tetragonal ZrH<sub>2</sub>(101) grown on cubic CaSe(100); ML-r²SCAN+rVV10 (remark: this method failed a lab check); ideal work of separation: 0.7 J/m^2
GaP/Al0.5Ga0.5N on GaN(10−10); ML-HSE06 + spin-orbit coupling (remark: this method failed a lab check); VBM of GaP relative to Al<sub>0.5</sub>Ga<sub>0.5</sub>N: 1.0 eV
Bi<sub>2</sub>InSe<sub>3</sub> (P-3m1); ML-r²SCAN+rVV10 (remark: without LO-TO splitting); ω<sub>max</sub>(Γ): 167 1/cm
BaSnO<sub>3</sub>/Sr<sub>0.5</sub>Pb<sub>0.5</sub>HfO<sub>3</sub> (substrate: KNbO<sub>3</sub>(001)); an ML model of a dielectric-dependent hybrid + spin-orbit coupling (remark: this method failed a lab check); CBM of Sr<sub>0.5</sub>Pb<sub>0.5</sub>HfO<sub>3</sub> relative to BaSnO<sub>3</sub>: 1.7 eV
Sr<sub>5</sub>Zr<sub>3</sub>Ge<sub>7</sub>TeO<sub>28</sub> (P2/m); ML-r2SCAN; r2SCAN-calculated ε<sub>inf</sub>: 3.7
Bi<sub>2</sub>OSe<sub>2</sub> (P4/nmm); ML-r²SCAN+D4; shear modulus of elasticity: 25 GPa
Rh(001)/Al<sub>2</sub>O<sub>3</sub>(100) (β-gallia structure) stack; ML-r²SCAN+rVV10 with HSE06 band edges; Schottky barrier Φ<sub>n</sub>: 2.9 eV
amorphous TiZnSiO<sub>x</sub> (Ti:Zn:Si = 76:13:11); ML-r2SCAN (remark: a learned potential made the glass); static dielectric constant ε<sub>0</sub>: 24
stack with a mixed oxide of lutetium (75%) and barium (25%) between amorphous SiO<sub>2</sub> and amorphous HfO<sub>2</sub>; ML-r2SCAN (remark: a learned potential made the glass; this method failed a lab check; the HfO2 is largely crystalline); ΔV<sub>T</sub>: -0.58 V
TiN(001)/TiO2-terminated SrTiO<sub>3</sub>(001) (cubic perovskite type) stack; ML-r²SCAN+rVV10 with HSE06 band edges; Schottky barrier Φ<sub>n</sub>: 0.0 eV
amorphous Al–As–Te–S (14 at.% Al, 25 at.% As, 55 at.% Te and 6 at.% S); ML-r²SCAN+D3 (remark: a learned potential made the glass); ΔE<sub>form</sub>: -0.1 eV/atom
cubic MgSe(100) grown on orthorhombic KCuO<sub>2</sub>(010); ML-r²SCAN+rVV10 (remark: this method failed a lab check); ideal work of separation: 0.2 J/m^2